Estimates from a network trained on simulations for known or invented materials

ML-r2SCAN meta-GGA gives PdAu5In2 (space group Pbam, no. 55) an absorptance averaged over the solar spectrum in the opaque limit of 27.4 %.
ML-r2SCAN meta-GGA gives Ga7Al5 (space group C2/m, no. 12) an absorptance averaged over the solar spectrum in the opaque limit of 9.0 %.
ML-r2SCAN meta-GGA gives NiIr2C4 (space group I4/mmm, no. 139) an absorptance averaged over the solar spectrum in the opaque limit of 43.8 %.
ML-r2SCAN meta-GGA predicts that Ta11Ti4ZnFe5W (space group P4/mbm, no. 127) has an absorptance averaged over the solar spectrum in the opaque limit of 38.1 %.